Estimates, from a fitted model

# ML-estimated forbidden gap [eV]; ML-estimated optical dielectric constant; ML-estimated formation enthalpy per atom [eV/atom]
Li2Lu4Mo2S3O14 is 2.85 3.88 -2.6
Sr2Zn0.36Fe0.64Te0.89O6 is 2.91 4.14 -2.3
R3m Er0.25In0.75Se is 1.04 8.8 -1.0
RuAsGe is 0.57 19.8 -0.34
Sb1.94Ru0.06O3 is 2.41 4.83 -1.5
CuAuF4 (#112) is 2.48 3.10 -1.4
CoAs2C2S2 is 1.71 7.6 0.16
AlAgSnS4 is 2.32 5.6 -0.75
La0.96Gd0.04PO4 is 7.81 3.23 -3.4
MnH8N4Br2 is 3.27 3.17 -0.38
La4Ce3S3O9 is 2.47 4.96 -3.5
Cs2InGaTe4 is 1.84 5.4 -0.9
Pd0.873Pt0.097S2 is 0.68 13.2 -0.28
AgWO4 is 2.02 5.7 -1.5
BaNdCuS3 is 2.23 5.9 -1.9
HgSb2S4 is 1.73 9.5 -0.27
CsHoHgS3 (#63) is 3.10 5.2 -1.5
Ti0.965P0.0476V0.0204O1.967 is 3.20 5.8 -3.2
Cd2Sn2PAs3 is 0.47 12.4 -0.16
Mg2Al4Si5O9S9 is 5.16 3.22 -2.2
Y4MnRePO13 is 2.01 4.13 -3.1
Ga1.97Ge0.03Ru is 0.38 25.3 -0.43
Bi2Al0.099In0.231SbS5 is 1.30 11.9 -0.37
Zn2Cu3Ga3S8 is 2.51 6.0 -0.8
Te1.95S0.05 is 0.39 24.4 -0.02
MgCu0.97K0.03Se2 is 1.15 8.1 -0.80
BaYCuS3 (#63) is 2.42 5.7 -2.0
ScSiAgS4 is 2.47 6.3 -1.2
TlSc(SeO3)2 is 4.48 3.62 -1.7
I4/mmm HgI0.94Ru0.06 is 1.84 6.9 -0.30
Cs3Rb2Al3Ge2Se15 is 2.17 4.69 -1.0
Mo0.9Bi0.1Se2 is 1.28 13.6 -0.70